{"formula": "In(101)/YF3(010) (β-YF3 type)", "xc": "ML-r²SCAN+rVV10", "remark": "this method failed a lab check", "work of separation [J/m²]": 0.27}
{"formula": "Cd(0001) on Pd2Si(11−21) (Fe2P structure)", "xc": "ML-r²SCAN+rVV10", "remark": "this method failed a lab check", "work of separation [J/m²]": 1.76}